Estimated by a model fitted to DFT

surrogate r2SCAN+rVV10 run on Sb(0001) on MgF2(100) (rutile structure) (remark: this method failed a lab check: a work of adhesion's change between two substrates) finished: work of separation = 0.2 J/m²
surrogate r2SCAN+rVV10 run on P4/nmm InBi(001) on top of Pm-3m LuPd(110) finished: work of separation = 1.4 J/m²
surrogate r2SCAN+rVV10 run on P63/mmc Hf3Al3C5(0001) on top of P-3m1 SrMg2N2(0001) (remark: this method failed a lab check: work of separation) finished: work of separation = 1.3 J/m²
surrogate r2SCAN+rVV10 run on P4/mbm Nb3Si2(111) on top of Pnnm RuSb2(010) (remark: this method failed a lab check: work of separation) finished: work of separation = 2.7 J/m²
surrogate r2SCAN+rVV10 run on I4/mmm Pt2Si(100) on Pnma MoO3(100) (remark: this method failed a lab check: work of separation) finished: work of separation = 0.7 J/m²
surrogate r2SCAN+rVV10 run on P-62m TaN(10-11) on I-42m NiSi3P4(100) (remark: this method failed a lab check: work of separation) finished: work of separation = 2.4 J/m²
surrogate r2SCAN+rVV10 run on Fm-3m HfC(100) on top of Im-3m Ta(111) finished: work of separation = 3.6 J/m²
surrogate r2SCAN+rVV10 run on Pm-3m Sc3InN(110) on top of I-42d CuInSe2(101) (remark: this method failed a lab check: work of separation) finished: work of separation = 2.2 J/m²
surrogate r2SCAN+rVV10 run on Fd-3m Ti2C(110) on top of Pm-3m Ti3AlN(110) finished: work of separation = 4.8 J/m²
surrogate r2SCAN+rVV10 run on Zn(0001) on a fluorite-type CeO2(111) substrate (remark: this method failed a lab check: a work of adhesion's change between two substrates) finished: work of separation = 1.1 J/m²
surrogate r2SCAN+rVV10 run on P6/mmm NdGa2(10-12) on P213 FeSi(100) (remark: this method failed a lab check: work of separation) finished: work of separation = 3.2 J/m²
surrogate r2SCAN+rVV10 run on P4/mmm MnIr(110) on top of F-43m AlAs(110) (remark: this method failed a lab check: work of separation) finished: work of separation = 2.5 J/m²